Neural-network predictions (not calculations).

ML-r²SCAN predicts that BaAlSnH in P3m1 has a shear sound velocity of 2.7 km s⁻¹.

ML-r²SCAN predicts that Pd4Si in I4/m has a shear sound velocity of 1.9 km s⁻¹.